However they are worded, all statements below give machine-learned estimates of the named method's results, not calculations or measurements. Some random noise has been added.

The estimated HSE06 prediction for the E_bind (neutral pair from neutral constituents, > 0 is attractive) of Li on Ti's site next to Sn on Ti's site in rutile TiO2 (P42/mnm) is about 0.38 eV.
Estimated HSE06 puts the Eb (positive means attraction) for neutral pair from neutral constituents for Bi on O's site next to interstitial Zr in α-quartz SiO2 (P3221) at 3.9 eV.
The estimated HSE06 number for the association energy (energy released on pairing) for neutral defects of Bi incorporated on the O sublattice complexed with N incorporated on the O sublattice (Bi_O–N_O) in cuprite dicopper oxide is 0.0 eV.
Our estimated HSE06 estimate of the pair binding energy for the nearest-neighbour configuration of the As_Mo substitutional defect and an added sodium atom on top of the layer in single-layer MoTe2 (remark: all defects neutral) is 1.6 eV.
